# Approximate values from a learned model for known or invented materials (not calculations)

With ML-r2SCAN, we obtain for a single Al ↔ Mo site swap in orthorhombic Mo7Al5N14 (C222_1, orthorhombic) (charge: 0) an energy to exchange two nearby atoms of 2.17 eV.
Calculations on monoclinic Ti4Hf5Sr2O20 (P2_1/c, monoclinic) (T/K = 300) with ML-r2SCAN yield an isotopically pure lattice thermal conductivity of 2.51 W/(m K).
Calculations on amorphous Si33Te49S18 with ML-r2SCAN (remark: a learned potential made the glass) yield a static dielectric constant of 8.7.
With ML-r2SCAN, we obtain for Pt in the Al matrix (T = 400 K) a free energy of segregation to grain boundaries of -0.58 eV.
With ML-r2SCAN, we obtain for monoclinic WLuO4Cl (C2, monoclinic) an electronic permittivity by r2SCAN of 3.46.
With ML-HSE06+SOC, we obtain for the In0.0625Al0.5625Ga0.375As/In0.125Al0.875As0.6875Sb0.3125 interface grown on GaAs(001) (remark: this method failed a lab check) a hole barrier from the first layer into the second of -0.43 eV.
With ML-r2SCAN+rVV10 with HSE06 band edges, we obtain for a film of SrS2(112) on cubic CdS(110) a valence offset (film less substrate) of 1.14 eV.
With ML-r2SCAN+U, we obtain for the hexagonal Mo8As6P2S33O11(10-10) surface (P6_3mc, hexagonal) (from the bulk band edges) an ionization energy of 6.08 eV.
With ML-HSE06+SOC, we obtain for the Si0.28125Ge0.71875/Si0.90625Sn0.09375 interface grown on Si(110) (remark: this method failed a lab check) an electron barrier from the first layer into the second of -0.26 eV.
Calculations on the interface between Zr(0001) and Sr-terminated SrZrO3(101) with ML-r2SCAN+rVV10 with HSE06 band edges yield an electron barrier of 0.82 eV.
Calculations on the orthorhombic Mn4SSe3(120) surface (Pmn2_1, orthorhombic) with ML-r2SCAN+rVV10 yield a surface energy of 0.56 J/m2.
Calculations on Be in the Mo matrix (T = 550 K) with ML-r2SCAN yield a free energy of segregation to grain boundaries of -1.36 eV.
Calculations on the SrZr0.5Ti0.5O3/LaAl0.25Y0.75O3 interface grown on Ba0.5Pb0.5SnO3(001) with an ML model of a dielectric-dependent hybrid+SOC (remark: this method failed a lab check) yield an electron barrier from the first layer into the second of 2.27 eV.
With ML-r2SCAN, we obtain for the tetragonal AgSc2YC(102) surface (P4/mmm, tetragonal) a work function of 2.97 eV.
With ML-r2SCAN+rVV10, we obtain for the interface between Al(111) and BiOCl(001) (remark: this method failed a lab check) a work of separation of 0.30 J/m².
Calculations on the (111) surface of Pd5AgCa (P4/mmm) with ML-r2SCAN yield a work function of 4.15 eV.